Crystal, Symmetry, Theory, Estimated direct band gap [eV]
CsBa2PuO5, Immm, ML-r2SCAN, 1.55
monoclinic Li2Rb3AtO6, #12, ML-r2SCAN, 1.71
C20H28Br4FeO14, P-1, ML-HSE06, 2.72
monoclinic UNiO4, #12, ML-HSE06, 3.23
monoclinic Nb3TaMg8Y12S32, #14, ML-r2SCAN, 0.45
monoclinic MnYF7, #14, ML-r²SCAN+U, 3.52
orthorhombic CdP4O11, #63, ML-HSE06, 6.61
Ca5Al6O8Cl12, Immm, ML-HSE06, 6.25
Ca4ZrTiSe8, P21, ML-r²SCAN+rVV10, 1.02
ICl3, Cmc21, ML-HSE06, 2.80
orthorhombic Mn2K3H2Cl5, #71, ML-r²SCANh, 4.55
AlInAg2Bi4Se10, Cmc21, ML-r²SCAN+rVV10, 1.19